Predictions of a model fitted to DFT for materials that may not exist

With ML-r²SCAN, we obtain for triclinic FeTe3S4 [P-1, no. 2] (remark: without LO-TO splitting) a highest phonon wavenumber at q = 0 (without LO–TO splitting) of 341 1/cm.
Calculations on TaSi2 on c-BN(110) with ML-r²SCAN yield an interfacial energy γ of 4.03 J/m².
With ML-HSE06, we obtain for S0.71Si0.15Ge0.14 glass (remark: a learned potential made the glass) a predicted Eg excluding tail states of 3.32 eV.
Calculations on Li2CoMo2O4F6·2H2O [P21/c] with ML-HSE06 yield a predicted Eg of 3.19 eV.